Estimates, from a fitted model

Exercise 4. Use the fact that the ML-estimated energy gap of BiZnSe$_{2}$Cl is 1.70 eV.
Exercise 4. Use the fact that the ML-estimated energy gap of NaBRe$_{3}$O$_{8}$ is 2.55 eV.
Exercise 4. Use the fact that the ML-estimated energy gap of MnPS is 1.08 eV.
Exercise 4. Use the fact that the ML-estimated energy gap of B$_{0.8}$Ga$_{0.2}$ [Fd$\bar{3}$m] is 2.00 eV.
Exercise 4. Use the fact that the ML-estimated energy gap of Sr$_{0.15}$Ba$_{0.85}$Ru$_{6}$O$_{12}$ is 0.11 eV.
Exercise 4. Use the fact that the ML-estimated energy gap of NaTl2InMo2O9 is 3.61 eV.
Exercise 4. Use the fact that the ML-estimated energy gap of Te$_{5}$In$_{5}$Br is 0.86 eV.
Exercise 4. Use the fact that the ML-estimated energy gap of P$_{2}$Te$_{2.9}$S$_{0.1}$ is 0.72 eV.
Exercise 4. Use the fact that the ML-estimated energy gap of In$_{2}$Cs$_{2}$F$_{6}$ [I4/m] is 4.82 eV.
Exercise 4. Use the fact that the ML-estimated energy gap of Ti$_{0.6}$Te$_{2.4}$Sb is 0.30 eV.
Exercise 4. Use the fact that the ML-estimated energy gap of Ag$_{2}$Sr$_{3}$Ge$_{2}$Se$_{8}$ is 2.02 eV.
Exercise 4. Use the fact that the ML-estimated energy gap of SnRe₁.₆S₀.₄O₆ is 1.09 eV.